- trigonal CaInIO6 (space group P-31c, No. 163): ML-r²SCAN widest phonon gap 78 cm-1
- tetragonal Cs3Li5In2S7 (space group P4/nmm, No. 129): ML-r2SCAN+rVV10 widest phonon gap 25 cm-1
- rhombohedral K4CdPbSe2O9 (space group R-3m, No. 166): ML-r²SCAN widest phonon gap 268 cm-1
- orthorhombic LiCuVO4: ML-r²SCAN widest phonon gap 96 cm-1
- hexagonal SrCd3B8O16 (space group P63, No. 173): ML-r²SCAN widest phonon gap 52 cm-1
- triclinic SrRh2(P2O7)2 (space group P-1, No. 2): ML-r²SCAN widest phonon gap 164 cm-1
- BeS2 (space group P-1): ML-r2SCAN+rVV10 widest phonon gap 65 cm-1
- rhombohedral ordered Cd0.8Hg0.2S (space group R3m, No. 160): ML-r²SCAN widest phonon gap 44 cm-1
- monoclinic Y2AlScO6 (space group C2/m, No. 12): ML-r2SCAN+U widest phonon gap 14 cm-1
- Sr3BeSb2O9 (space group P-3m1): ML-r²SCAN widest phonon gap 68 cm-1
- hexagonal SrBAsO (space group P63mc, No. 186): ML-r²SCAN widest phonon gap 453 cm-1
- trigonal Hf4N3F2 (space group P-3m1, No. 164): ML-r²SCAN widest phonon gap 113 cm-1